Machine-learning estimates, not calculations

## wurtzite GaN [P63mc], Ge on Ga's site next to interstitial Co
estimated DFT-HSE06 results
binding energy (positive if they attract) (Ge_Ga(+1) + Co_i(+2) → Ge_Ga–Co_i(+3)): -1.15 eV

## monoclinic HfO2 [P21/c], Re on Hf's site next to a vacancy of O
ML-predicted DFT-HSE06 results
remark: shallow levels aren't counted
transition level above valence band (+2/+1): 3.35 eV

## sinoite (N2OSi2), carbon-on-nitrogen substitution next to a calcium-on-silicon substitution
ML-predicted DFT-HSE06 results
remark: shallow levels aren't counted
transition level above valence band (+1/0): 1.15 eV

## zinc blende AsGa [F-43m], vacancy-mediated sodium diffusion on the gallium sublattice, q=-5
estimated DFT-r2SCAN results
migration barrier: 2.16 eV

## tetragonal HfO4Si [I41/amd], cadmium-on-hafnium substitution next to a silicon-site vacancy
estimated DFT-HSE06 results
remark: shallow levels aren't counted
transition level above valence band (+1/0): 0.26 eV

## alpha-quartz O2Si, selenium-on-oxygen substitution next to iron in an interstitial position
estimated DFT-HSE06 results
binding energy (positive if they attract) (Se_O(0) + Fe_i(0) → Se_O–Fe_i(0)): 0.4 eV

## 4H-CSi, boron-on-carbon substitution next to a tin-on-carbon substitution
ML-estimated DFT-HSE06 results
binding energy (positive if they attract) (B_C(-1) + Sn_C(0) → B_C–Sn_C(-1)): 0.12 eV

## monoclinic HfO4Zr [Pc], calcium-on-hafnium substitution next to a strontium-on-hafnium substitution, atomically ordered alloy
ML-estimated DFT-HSE06 results
remark: shallow levels aren't counted
transition level above valence band (+1/0): 0.68 eV

## wurtzite AlN [P63mc], Ga on Al's site next to interstitial Mn
estimated DFT-HSE06 results
binding energy (positive if they attract) (Ga_Al(0) + Mn_i(+1) → Ga_Al–Mn_i(+1)): 0.1 eV

## bixbyite In2O3, tungsten-on-indium substitution next to iron in an interstitial position
surrogate DFT-HSE06 results
remark: shallow levels aren't counted
transition level above valence band (+4/+3): 1.24 eV

## rutile GeO2 [P42/mnm], Lu on Ge's site next to Sb on Ge's site
ML-DFT-HSE06 results
binding energy (positive if they attract) (Fermi level at the valence band's top): 0.02 eV

## diamond cubic Si [Fd-3m], Be on Si's site next to interstitial Mn
ML-estimated DFT-HSE06 results
binding energy (positive if they attract) (Fermi level at the conduction band's bottom): 1.19 eV

## zinc blende GaP [F-43m], strontium-on-gallium substitution next to copper in an interstitial position
ML-estimated DFT-HSE06 results
binding energy (positive if they attract) (between neutral defects): 2.55 eV

## zircon-type O4SiZr [I41/amd], tantalum hopping between interstitial positions, q=+3
estimated DFT-HSE06 results
migration barrier: 0.65 eV

## beta-Ga2O3 [C2/m], Ta on Ga's site next to interstitial H
ML-estimated DFT-HSE06 results
remark: shallow levels aren't counted
transition level above valence band (+2/+1): 3.34 eV

## hexagonal La2O3 [P-3m1], zirconium hopping between interstitial positions, q=+2
ML-predicted DFT-HSE06 results
migration barrier: 1.59 eV